Neural-network predictions for known or invented materials

* Sr₂Si in Pnma, aluminum-for-silicon substitution (Al_Si), under the most favorable growth conditions for the defect: ML-r2SCAN with HSE06 band edges (remark: further charges may be stable) defect formation energy with E_F halfway between the VBM and CBM 0.52 eV
* La2ZrO5 in Pnma, La vacancy, in the growth that favours it most: ML-r2SCAN with HSE06 band edges (remark: further charges may be stable) defect formation energy with E_F halfway between the VBM and CBM 1.23 eV
* CaMgAs₂O₇ in P1̄, chlorine-for-oxygen substitution (Cl_O), under the most favorable growth conditions for the defect: ML-r2SCAN with HSE06 band edges (remark: further charges may be stable) defect formation energy with E_F halfway between the VBM and CBM 1.61 eV
* AgBeInTe₃ in Cc, silver vacancy defect (v_Ag): an ML model of the study of a defect (r2SCAN+rVV10, against HSE06's band edges) (remark: further charges may be stable) defect formation energy (DFE) with E_F at the center of the band gap, under defect-favoring growth conditions -0.14 eV
* PbZrO3 in Pbam, Al on Zr's site: an ML model of the study of a defect (r2SCAN, against HSE06's band edges) (remark: further charges may be stable) defect formation energy (DFE) with E_F at the center of the band gap, under defect-favoring growth conditions 0.25 eV
* ErInO3 in R3c, In on O's site, in the growth that favours it most: ML-r2SCAN with HSE06 band edges (remark: further charges may be stable) defect formation energy with E_F halfway between the VBM and CBM 2.86 eV
* Zn₂Si₂As₃P in C2, phosphorus on the arsenic site (P_As), under the most favorable growth conditions for the defect: ML-r2SCAN with HSE06 band edges (remark: further charges may be stable) defect formation energy with E_F halfway between the VBM and CBM -0.01 eV
* Li₃PaS₄ in P2/c, phosphorus-for-sulfur substitution (P_S): an ML model of the study of a defect (r2SCAN, against HSE06's band edges) (remark: further charges may be stable) defect formation energy (DFE) with E_F at the center of the band gap, under defect-favoring growth conditions 1.61 eV